{"formula": "Ta4GeP", "sg": "No. 124", "case": "(1 0 0) surface", "xc": "ML-r2SCAN meta-GGA", "E_vac − EF [eV]": 4.23}
{"formula": "Fm-3m TiN(100) on Pmmm KAuO2(010)", "xc": "ML-r2SCAN+rVV10 with HSE06 band edges", "remark": "this method failed a lab check", "Schottky barrier height for electrons [eV]": 1.39}